ML estimates for real and hypothetical materials.

With ML-r²SCAN, we obtain for K2Be3S4 [P2/c] a predicted Eg of 3.96 eV.

Calculations on Rb₂PaF₇ [C2/c] with ML-r²SCAN yield an effective hole mass of 19.0 mₑ.

Calculations on 1L GaTe in contact with Ru(10-10) with ML-r2SCAN+rVV10 with HSE06 band edges (remark: this method failed a lab check) yield an n-SBH of 0.83 eV.

Calculations on v_P in CdBiPSe [R3m] with ML-HSE (remark: further charges may be stable) yield a (+1/0) charge transition level above the VBM of 0.83 eV.